Approximate values from a learned model for real and hypothetical materials (not first-principles results).

| Formula | Space group | Theory | Remark | Result |
|---|---|---|---|---|
| Mg30NiMnO32 | P4/mmm | ML-r²SCAN+U | - | energy separation to the next conduction band of the same spin 0.03 eV |
| Ag3Sn on diamond(111) | - | ML-r²SCAN with HSE06 band edges | this method failed a lab check | p-type barrier height 1.23 eV |
| Im-3m Na(110) on I41/a CaWO4(101), fit 3 | - | ML-r²SCAN+rVV10 | - | interfacial dipole 0.92 eV |
| CdSc3Ga5HfO15 | C2/m | ML-r2SCAN | - | Young's modulus E 168 GPa |
| F12H10Br3N2Sb | P-1 | ML-r²SCAN+rVV10 shifted to the HSE06 gap | - | Δn at 589 nm 0.175 |
| CoTiN2 | I-42d | ML-HSE06 | - | clamped-ion polarisability 7.9 Å³ per formula unit |
| CuZrNO | R-3m | ML-r²SCAN + spin-orbit coupling | - | spin splitting of the valence band 0.00 meV |
| Li3Cd2PaSe6 | Pnnm | ML-r²SCAN shifted to the HSE06 gap | - | optical absorption coefficient for vertical transitions at a wavelength of 589 nm 0.1 per μm |